Machine-learning estimates, not calculations

With ML-estimated r2SCAN+rVV10, we obtain for a film of hafnium (0001) on MnP-type nickel germanide (011) (remark: this method has passed no lab check, and failed one on pairs that react) an ideal work of separation of 3.85 J m-2. Calculations on cubic TiRu (100) with a monoclinic CuAl (11-2) overlayer with ML-estimated r2SCAN+rVV10 yield an ideal work of separation of 4.51 J m-2. With ML-estimated r2SCAN+rVV10, we obtain for tetragonal tantalum phosphide (001) with a Pu2C3-type yttrium sesquicarbide (110) overlayer an ideal work of separation of 2.96 J m-2. Calculations on 4H silicon carbide (10-10) with a rhombohedral Ba2BiSbO6 (0001) overlayer with ML-estimated r2SCAN+rVV10 yield an ideal work of separation of 2.14 J m-2. With ML-estimated r2SCAN+rVV10, we obtain for spinel cobalt(II,III) oxide (100) with a rhombohedral lithium cobalt oxide (10-14) overlayer an ideal work of separation of 2.16 J m-2. With ML-estimated r2SCAN+rVV10, we obtain for P-3m1 TiTe2(0001) on Cmcm DyCl3(021) (remark: this method failed a lab check: work of separation) an ideal work of separation of 0.14 J m-2. With ML-estimated r2SCAN+rVV10, we obtain for trigonal MgBe2N2 (0001) with a rhombohedral yttrium iodide (0001) overlayer an ideal work of separation of 0.19 J m-2. With ML-estimated r2SCAN+rVV10, we obtain for orthorhombic ScAlN2 (010) [wurtzite (10-10)] with a fcc palladium (110) overlayer (remark: this method failed a lab check: work of separation) an ideal work of separation of 2.7 J m-2. With ML-estimated r2SCAN+rVV10, we obtain for P63/mmc Mg(10-10) on C2/m Ca3V2O8(100) (remark: this method failed a lab check: work of separation) an ideal work of separation of 1.13 J m-2. With ML-estimated r2SCAN+rVV10, we obtain for cubic lanthanum aluminate (110) with a CsCl-type NdHg (110) overlayer (remark: this method failed a lab check: work of separation) an ideal work of separation of 1.76 J m-2. Calculations on C2/m Pt3Si(110) on C2/m MgV2O6(001) with ML-estimated r2SCAN+rVV10 (remark: this method failed a lab check: work of separation) yield an ideal work of separation of 0.94 J m-2. With ML-estimated r2SCAN+rVV10, we obtain for tetragonal niobium phosphide (101) with a hexagonal niobium diselenide (0001) overlayer an ideal work of separation of 1.14 J m-2. Calculations on orthorhombic AlInN2 (100) [wurtzite (11-20)] with a rhombohedral RbLaS2 (10-14) overlayer with ML-estimated r2SCAN+rVV10 yield an ideal work of separation of 0.81 J m-2. Calculations on cubic aluminum phosphide (110) with a tetragonal Nb3Si2 (110) overlayer with ML-estimated r2SCAN+rVV10 (remark: this method failed a lab check: work of separation) yield an ideal work of separation of 2.68 J m-2. Calculations on orthorhombic Ti3B4 (001) with a CrB-type tantalum monoboride (111) overlayer with ML-estimated r2SCAN+rVV10 yield an ideal work of separation of 3.68 J m-2. With ML-estimated r2SCAN+rVV10, we obtain for trigonal titanium diselenide (0001) with a cubic LaMg2 (100) overlayer an ideal work of separation of 1.72 J m-2. Calculations on P3121 BiPO4(10-10) on Fm-3m NaH(100) with ML-estimated r2SCAN+rVV10 yield an ideal work of separation of 0.79 J m-2. With ML-estimated r2SCAN+rVV10, we obtain for L12 NbIr3 (100) with a cubic Mo3Ge (100) overlayer an ideal work of separation of 4.7 J m-2. With ML-estimated r2SCAN+rVV10, we obtain for P-3m1 PtSe2(0001) on P6/mmm BaAg5(11-21) an ideal work of separation of 0.94 J m-2. Calculations on hexagonal nickel nitride (0001) with a B2 ErMg (111) overlayer with ML-estimated r2SCAN+rVV10 yield an ideal work of separation of 3.86 J m-2. With ML-estimated r2SCAN+rVV10, we obtain for rhombohedral antimony triiodide (01-12) with a rhombohedral Sb2Te2Se (0001) overlayer an ideal work of separation of 0.2 J m-2. Calculations on rhombohedral Pd20Te7 (01-12) with a bcc vanadium (110) overlayer with ML-estimated r2SCAN+rVV10 yield an ideal work of separation of 3.87 J m-2. Calculations on Fd-3m YPt2(110) on P2/c InNbO4(110) with ML-estimated r2SCAN+rVV10 (remark: this method failed a lab check: work of separation) yield an ideal work of separation of 2.84 J m-2. With ML-estimated r2SCAN+rVV10, we obtain for gallium selenide (0001) (P63/mmc) with a PbFCl-type NdSF (001) overlayer an ideal work of separation of 0.24 J m-2.